Approximate values from a learned model (not calculations):

Crystal  Space group  System  Method  Surface energy γ [J/m2]
tetragonal Al2Mg9Sr (116)  I4_1/amd, No. 141  -  ML-r2SCAN  0.76
MoRe  Pm-3m  (310) surface  ML-PBEsol  3.38
Tb2InMn3  R-3m  (20-25) surface  ML-r2SCAN  1.35
monoclinic Mn3P4RuTi (001)  P2_1/m, No. 11  -  ML-r²SCAN+rVV10  1.54